About these data: all values are estimated by a machine-learned model of the named method and are neither calculated nor measured. Some random noise has been added.

For Te on the Si sublattice at the TaB2 (AlB2 type)/Si(001) interface (remark: an idealized interface), the dopant segregation energy expected from ML-estimated r2SCAN is about -2.0 eV.
Q: What is the ML-estimated r2SCAN dopant segregation energy (positive if the dopant prefers the semiconductor interior to every interface site) for an extra Zn atom between lattice sites at the Y5Ge3 (Mn5Si3 type)/Si(111) interface (remark: an idealized interface)? A: -2.1 eV.
In the case of a single Al atom replacing Si at the NiGa (CsCl type)/SiGe(110) interface (remark: an idealized interface), the segregation energy (best interface site versus semiconductor bulk, negative values favour pile-up) from ML-estimated r2SCAN is -1.18 eV.
In the case of the BaGe6/Si(001) interface with the Nb_i defect (remark: an idealized interface), the interface segregation energy (referenced to the dopant inside the semiconductor, negative if the best interface site attracts it) from ML-estimated r2SCAN is -1.63 eV.
The ML-estimated r2SCAN number for the energy of segregation (dopant at the optimal interface site minus dopant in the semiconductor) of an interstitial Cu atom at the boundary between Si(110) and a film of ScCo (remark: an idealized interface) is -2.0 eV.
System: the Cu interstitial at the interface of Zr2Si on Ge(111) (remark: an idealized interface); functional: ML-estimated r2SCAN; segregation energy (negative when the best interface site is more stable than a site inside the semiconductor): about -2.6 eV.
